These calculated values have been blurred a little, so none is exact.

With approximate r2SCAN meta-GGA, the (2-/3-) triple acceptor level above the valence band for P on Si's site next to a vacancy of Si in β-Si3N4 (P63/m) (remark: the host may rearrange around P_Si–v_Si(-2); P_Si–v_Si can rearrange into a lower defect) is 2.4 eV.
With exchange and correlation described by approximate HSE06 hybrid DFT, the complex binding energy for neutral pair from neutral constituents (positive means attraction) for Si on C's site next to vanadium (V, which isn't a vacancy) on Si's site in 4H-SiC (P63mc) is about 0.8 eV.
When F at the O position complexed with In at the Sn position in alpha-tin monoxide is treated with approximate HSE06 hybrid DFT, the complex binding energy for EF at the VBM (positive means attraction) is about 0.26 eV.
Q: What is the approximate r2SCAN (VASP, relaxed) segregation energy relative to the bulk for As for Si in plane 1 (site 1, with 1 Ge and 3 Si as neighbours) at a contact of amorphous Ti0.33(Si,Ge)0.67 on Si0.5Ge0.5, sample 3? A: about -1.01 eV.
Property: conduction band offset ΔEc (positive if lower in the substrate); system: monoclinic Nb₂O₅ (111) grown on tetragonal TeO₂ (110); approximate r2SCAN+rVV10 with HSE06 band edges value: -1.18 eV.
Going by approximate r2SCAN meta-GGA, the metastable (3+/2+) triple donor level above the valence band for Al at the Ga position complexed with N at the O position in beta-gallium oxide (C2/m, monoclinic) (remark: Al_Ga–N_O(+3) has rearranged away from the named sites) should be about 1.15 eV.
With approximate dielectric-dependent hybrid+SOC, the conduction band offset ΔEc (positive if lower in the first layer) for the β-AlGaO₃/β-AlₓIn₁₋ₓGaO₃ (x = 0.5) heterojunction (substrate: β-Ga₂O₃(010)) is about -1.08 eV.
The table lists the approximate HSE06 hybrid DFT complex binding energy for neutral pair from neutral constituents (positive means attraction) for Hf at the Ga position complexed with Zr at the Ga position in beta-gallium oxide as about -0.40 eV.
The short answer is that the approximate HSE06 hybrid DFT complex binding energy for neutral pair from neutral constituents (positive means attraction) for C at the As position complexed with Si at the B position in zinc-blende boron arsenide is 3.35 eV.
At the approximate r2SCAN+rVV10 level, the W_sep for Pm-3m HoTl(110) on Pm-3m Ca3PN(110) (remark: this method failed a lab check: work of separation) is 1.3 J/m^2.
Method: approximate HSE06 hybrid DFT; property: donor ionization energy (+/0); structure: Hf at the Si position complexed with the O self-interstitial in low quartz (silica) (remark: Hf_Si–O_i(+1) is lower with its parts further apart); value: 6.37 eV.
If approximate r2SCAN meta-GGA is used for a Σ9(114) grain boundary in W with P at interstitial site 1 and C at interstitial site 3, the resulting per-defect segregation energy is about -2.57 eV.
